ML estimates for materials that may not exist (not first-principles results)

1. amorphous Zn0.49Al0.2Ga0.17In0.14O1.255: ML-r2SCAN+rVV10 (remark: a learned potential made the glass) density 5.17 g/cm³
2. amorphous C8Fe76Mo5P11: ML-r2SCAN meta-GGA (remark: a learned potential made the glass) density 7.39 g/cm³
3. amorphous In0.7Hf0.22Sn0.08O1.65: ML-r2SCAN+rVV10 (remark: a learned potential made the glass) density 7.45 g/cm³
4. amorphous Hf46Ni38Ta16 oxide: ML-r2SCAN+rVV10 (remark: a learned potential made the glass) density 8.39 g/cm³
5. amorphous Zn0.57Ti0.43O1.43: ML-r2SCAN+rVV10 (remark: a learned potential made the glass) density 4.82 g/cm³
6. amorphous Sb46Se31Te23: ML-r2SCAN+rVV10 (remark: a learned potential made the glass) density 5.61 g/cm³
7. amorphous Hf0.68Ti0.26La0.06O1.97: ML-r2SCAN+rVV10 (remark: a learned potential made the glass) density 7.95 g/cm³
8. amorphous Hf0.71Al0.16Zr0.08La0.05OxNy (N/(N+O) = 0.4): ML-r2SCAN+rVV10 (remark: a learned potential made the glass) density 8.56 g/cm³
9. amorphous Ba0.42Bi0.29Hf0.21Te0.08O1.435: ML-r2SCAN+rVV10 (remark: a learned potential made the glass) density 6.78 g/cm³
10. amorphous La86Ta14 oxide: ML-r2SCAN+rVV10 (remark: a learned potential made the glass) density 6.59 g/cm³
11. amorphous Sn62Hf17Zn13In8 oxide: ML-r2SCAN+rVV10 (remark: a learned potential made the glass) density 7.04 g/cm³
12. amorphous Si9Ta10Ti81: ML-r2SCAN meta-GGA (remark: a learned potential made the glass) density 5.81 g/cm³